{"compound": "TlInS2(0001) (P63/mmc)/CaO(100) (Fm-3m)", "method": "ML-r2SCAN+rVV10", "shortest film–substrate distance [Å]": 3.00}
{"compound": "LaSn3(100) (Pm-3m)/TiO2(110) (P42/mnm)", "method": "ML-r2SCAN+rVV10", "shortest film–substrate distance [Å]": 2.32}
{"compound": "ZnAl2Te4(100) (I-4)/CaTe(100) (Fm-3m)", "method": "ML-r2SCAN+rVV10", "shortest film–substrate distance [Å]": 3.43}
{"compound": "Ba2ZnO3(010) (C2/c)/MoTe2(001) (P21/m)", "method": "ML-r2SCAN+rVV10", "shortest film–substrate distance [Å]": 3.40}
{"compound": "P63/mmc AuSn(10-10) on I4/mmm SnF4(001)", "method": "ML-r2SCAN+rVV10", "shortest film–substrate distance [Å]": 2.46}
{"compound": "SrTiO3(100) (Pm-3m)/BaTiF6(10-10) (R-3m)", "method": "ML-r2SCAN+rVV10", "shortest film–substrate distance [Å]": 2.10}
{"compound": "P6/mmm SrPd5(0001) on I4/mcm BaTe2(100)", "method": "ML-r2SCAN+rVV10", "shortest film–substrate distance [Å]": 2.59}
{"compound": "P6/mmm YB2(11-20) on P6/mmm YCu5(0001)", "method": "ML-r2SCAN+rVV10", "shortest film–substrate distance [Å]": 2.13}
{"compound": "Mo3Ga(111) (Pm-3n)/LaMg(100) (Pm-3m)", "method": "ML-r2SCAN+rVV10", "shortest film–substrate distance [Å]": 2.75}
{"compound": "Sn(110) (I41/amd)/NiFe2O4(100) (Imma) [spinel (110)]", "method": "ML-r2SCAN+rVV10", "shortest film–substrate distance [Å]": 2.08}
{"compound": "InTaO4(110) (P2/c)/La10Si8O3(10-10) (P6/mmm)", "method": "ML-r2SCAN+rVV10", "shortest film–substrate distance [Å]": 2.14}
{"compound": "YNiSb(110) (F-43m)/In4Te3(100) (Pnnm)", "method": "ML-r2SCAN+rVV10", "shortest film–substrate distance [Å]": 2.53}
{"compound": "R-3c PrAlO3(10-14) on F-43m SiC(110)", "method": "ML-r2SCAN+rVV10", "shortest film–substrate distance [Å]": 1.67}
{"compound": "LiF(100) (Fm-3m)/V2MoO8(010) (Cmm2)", "method": "ML-r2SCAN+rVV10", "shortest film–substrate distance [Å]": 2.04}
{"compound": "MgCl2(0001) (P-3m1)/TiO2(110) (P42/mnm)", "method": "ML-r2SCAN+rVV10", "shortest film–substrate distance [Å]": 3.06}
{"compound": "SnSe(111) (Cmcm)/TeO2(101) (P41212)", "method": "ML-r2SCAN+rVV10", "shortest film–substrate distance [Å]": 2.27}
{"compound": "Fm-3m ThN(111) on P63/mmc Ru(0001)", "method": "ML-r2SCAN+rVV10", "shortest film–substrate distance [Å]": 2.75}
{"compound": "BeAl2O4(100) (Pnma)/NaInS2(10-14) (R-3m)", "method": "ML-r2SCAN+rVV10", "shortest film–substrate distance [Å]": 2.16}
{"compound": "ZnS(110) (F-43m)/Sm2O2Te(101) (I4/mmm), lattice match 2", "method": "ML-r2SCAN+rVV10", "shortest film–substrate distance [Å]": 1.98}
{"compound": "R-3m RbDyO2(10-14) on P-4m2 Ga2AsP(100) [zincblende (110)]", "method": "ML-r2SCAN+rVV10", "shortest film–substrate distance [Å]": 1.88}
{"compound": "CoSi(110) (P213)/Cu2O(110) (Pn-3m)", "method": "ML-r2SCAN+rVV10", "shortest film–substrate distance [Å]": 1.73}
{"compound": "Cu2CdSnS4(001) (I-42m)/GeAsSe(001) (Pnna)", "method": "ML-r2SCAN+rVV10", "shortest film–substrate distance [Å]": 2.48}
{"compound": "P3121 GeO2(10-10) on Pnnm FeP2(101)", "method": "ML-r2SCAN+rVV10", "shortest film–substrate distance [Å]": 1.67}
{"compound": "CuInS2(110) (I-42d)/SiO2(10-10) (P3221)", "method": "ML-r2SCAN+rVV10", "shortest film–substrate distance [Å]": 1.97}